{"compound": "Be1 Ce3 Cr1 S7", "space_group": "P6_3", "method": "ML-HSE06 with spin-orbit coupling where it matters, averaged at 300 K, over all directions", "HSE06 mean hole effective mass m_h* [mₑ]": 9.0}
{"compound": "Cl36 K13 Sr1 Tl21", "space_group": "Cmmm", "method": "ML-r2SCAN+rVV10", "hole effective mass [mₑ]": 0.92}
{"compound": "table salt", "space_group": "P2_1/c", "method": "ML-r2SCAN+rVV10, averaged at 300 K", "⟨m_h*⟩ [mₑ]": 3.14}
{"compound": "Co1 Mg1 Ni3 O6", "space_group": "C2", "method": "ML-r2SCAN+U", "hole effective mass [mₑ]": 2.60}
{"compound": "Cs1 F6 Hf1 Rb1", "space_group": "P1", "method": "ML-r2SCAN+rVV10", "hole effective mass [mₑ]": 25.4}
{"compound": "RbBr", "space_group": "Pm-3m", "method": "ML-r2SCAN+rVV10", "hole effective mass [mₑ]": 1.45}
{"compound": "Al2 O10 Rb2 Si3", "space_group": "Fdd2", "method": "ML-r²SCAN", "hole effective mass [mₑ]": 9.7}
{"compound": "C4H7KO6", "space_group": "P-1", "method": "ML-r2SCAN+rVV10", "hole effective mass [mₑ]": 11.3}
{"compound": "C8H9NO5Se", "space_group": "P-1", "method": "ML-r2SCAN+rVV10", "hole effective mass [mₑ]": 6.8}
{"compound": "Mg5 Mo2 O30 Sr10 Te3", "space_group": "I4/m", "method": "ML-r²SCAN", "hole effective mass [mₑ]": 2.87}
{"compound": "Ca1 Mg30 Mn1 O32", "space_group": "P4/mmm", "method": "ML-r2SCAN+U", "hole effective mass [mₑ]": 22.2}
{"compound": "Mo1 S6 Ti1", "space_group": "Pm", "method": "ML-r2SCAN+rVV10, averaged at 300 K", "⟨m_h*⟩ [mₑ]": 1.10}
{"compound": "Na3Ca2Ac4B21O41", "space_group": "C2", "method": "ML-r²SCAN", "hole effective mass [mₑ]": 8.7}
{"compound": "Mn2 Pt1 Se4 Te5 Y4", "space_group": "P-1", "method": "ML-r2SCAN+rVV10", "hole effective mass [mₑ]": 0.71}
{"compound": "zirconium pyroarsenate", "space_group": "Pnnm", "method": "ML-r²SCAN", "hole effective mass [mₑ]": 4.6}
{"compound": "Ir1 Mg2 O4", "space_group": "Pnma", "method": "ML-r²SCAN", "hole effective mass [mₑ]": 4.0}
{"compound": "ordered Cs0.5Rb1.5MgSn", "space_group": "Pm", "method": "ML-r²SCAN", "hole effective mass [mₑ]": 1.63}
{"compound": "Bi1 Ca1 Fe1 O6 Ti1", "space_group": "Pc", "method": "ML-r2SCAN+U", "hole effective mass [mₑ]": 3.3}
{"compound": "BaMn(PO4)2", "space_group": "C2/m", "method": "ML-r2SCAN+U", "hole effective mass [mₑ]": 3.21}
{"compound": "WSeO", "space_group": "P-3m1", "method": "ML-r2SCAN+rVV10", "hole effective mass [mₑ]": 0.87}
{"compound": "Al2 Gd3 O11 Ru1 Te1", "space_group": "Ia-3", "method": "ML-r²SCAN", "hole effective mass [mₑ]": 9.1}
{"compound": "C14H8Cl6", "space_group": "P-1", "method": "ML-r2SCAN+rVV10", "hole effective mass [mₑ]": 4.7}
{"compound": "Li2 Mg2 O5 Te1 Tm2", "space_group": "Cc", "method": "ML-r²SCAN", "hole effective mass [mₑ]": 0.89}
{"compound": "Ge1 Hf2 O6", "space_group": "C2/c", "method": "ML-r²SCAN", "hole effective mass [mₑ]": 2.59}